CaCoZn in C2/m by ML-r²SCAN → imaginary part of the interband dielectric function at 5 eV 3.93
Y$_{8}$Ag$_{2}$Ga in C2/m by ML-r²SCAN → imaginary part of the interband dielectric function at 5 eV 4.50
TiPd2Au2 in C2/m by ML-r²SCAN → imaginary part of the interband dielectric function at 5 eV 5.86
Hf5MgGe3 in P63/mcm by ML-r²SCAN → imaginary part of the interband dielectric function at 5 eV 10.9
ZrIr6Au5 in Cmmm by ML-r²SCAN → imaginary part of the interband dielectric function at 5 eV 7.20
Y$_{5}$CaAg$_{4}$ in P4/mmm by ML-r²SCAN → imaginary part of the interband dielectric function at 5 eV 4.64
La$_{3}$Mg$_{2}$AgAu$_{2}$In in Amm2 by ML-r²SCAN → imaginary part of the interband dielectric function at 5 eV 6.54
Ca$_{4}$HfZr$_{2}$Sc$_{7}$Ag in P4/mmm by ML-r²SCAN → imaginary part of the interband dielectric function at 5 eV 4.20
SrSc$_{2}$Al$_{5}$ in Immm by ML-r²SCAN → imaginary part of the interband dielectric function at 5 eV 6.97
Sr$_{6}$PdZn in P-31c by ML-r²SCAN → imaginary part of the interband dielectric function at 5 eV 1.93
ScZrPt$_{2}$ in Amm2 by ML-r²SCAN → imaginary part of the interband dielectric function at 5 eV 11.1
Ca$_{5}$Mg$_{5}$Cu$_{4}$Si$_{6}$Sn$_{2}$ in Immm by ML-r²SCAN → imaginary part of the interband dielectric function at 5 eV 6.55
SrNiGe$_{2}$ in P2$_{1}$/m by ML-r²SCAN → imaginary part of the interband dielectric function at 5 eV 8.16
HfCaAs$_{2}$ in P-3m1 by ML-r²SCAN → imaginary part of the interband dielectric function at 5 eV 10.1
TiHfRh$_{2}$ in P4/mmm by ML-r²SCAN → imaginary part of the interband dielectric function at 5 eV 13.1
RbLa4Zn19In10 in Fm-3c by ML-r²SCAN → imaginary part of the interband dielectric function at 5 eV 4.49
Au$_{2}$RhO$_{6}$ in C2/m by ML-r2SCAN+rVV10 → imaginary part of the interband dielectric function at 5 eV 6.34
Sr$_{6}$Sn$_{3}$Ir$_{2}$Rh$_{7}$ in P-3m1 by ML-r²SCAN → imaginary part of the interband dielectric function at 5 eV 5.12
Ba$_{2}$ZnIn$_{3}$W$_{4}$ in P-4m2 by ML-r²SCAN → imaginary part of the interband dielectric function at 5 eV 7.10
Eu2YSc4Fe8 in Pmmn by ML-r²SCAN → imaginary part of the interband dielectric function at 5 eV 6.24
CsTiTe$_{2}$ in R-3m by ML-r2SCAN+rVV10 → imaginary part of the interband dielectric function at 5 eV 7.21
RbUBi2Sb8S9 in R-3m by ML-r2SCAN+rVV10 → imaginary part of the interband dielectric function at 5 eV 8.12
Mn5Fe5As2Au12 in Immm by ML-r²SCAN → imaginary part of the interband dielectric function at 5 eV 6.75
Y$_{3}$ScHC$_{3}$ in R-3m by ML-r²SCAN → imaginary part of the interband dielectric function at 5 eV 5.76